Estimates from a network trained on simulations for materials that may not exist (not first-principles results)

We ran ML-DFT (r2SCAN) on a (0001)-oriented hafnium tin carbide surface (space group P6<sub>3</sub>/mmc) and found that its E<sub>ad</sub> of F using r²SCAN is -3.3 eV. When the (11-20) surface of CdInSbSe (space group R3m) is calculated with ML-RPBE, the energy of hydrogen adsorption with the revised Perdew–Burke–Ernzerhof (RPBE) functional is 0.8 eV. We ran an ML model of the study of adsorption in HSE06 (starting from r²SCAN's structures) on a (111)-oriented Y<sub>3</sub>TcMg<sub>2</sub> surface (space group P4/mmm) and found that its OH adsorption energy (HSE06) is -2.3 eV. When a (100)-oriented CoZn<sub>2</sub> surface (space group P2<sub>1</sub>/c) is calculated with an ML model of the study of adsorption in HSE06+D4 (starting from r²SCAN's structures), the HSE06-D4 adsorption energy of CO is -1.3 eV.